Rough figures, taken from calculations and perturbed at random

| Crystal | System | Theory | Remark | 2D migration barrier in the (1 0 0) plane [eV] |
|---|---|---|---|---|
| monoclinic ZrO2 | F_i diffusion, q=+1 | approximate r2SCAN | The r2SCAN search in 96 sites also met a path whose top is at only about 1.8 eV; The lowest form's or the saddle's largest moves, in the smaller cell and then in HSE06, add up to over 0.8 Å, so HSE06's value is less sure; At the highest saddle the closed shell isn't the lowest electronic state; If the spin changes on the way, to 2 unpaired electrons, the barrier in r2SCAN could be as low as 1.91 eV | 2.52 |